Surrogate-model predictions

[estimated r2SCAN+rVV10] Ni₂Ge (100) (Pnma) deposited on Pt (111) (Fm3̄m): work of separation = 3.61 J m-2
[estimated r2SCAN+rVV10] I41/amd YSi2(001) on F-43m GaP(110) (remark: this method failed a lab check: work of separation): work of separation = 1.06 J m-2